Rough figures, taken from calculations and perturbed at random

When an extra, interstitial hydrogen atom beside carbon in place of one oxygen atom in HfO2 (Pca21) is calculated with approximate HSE06, the binding energy (positive if they attract) (C_O(+2) + H_i(+1) → C_O–H_i(+3)) is 1.13 eV.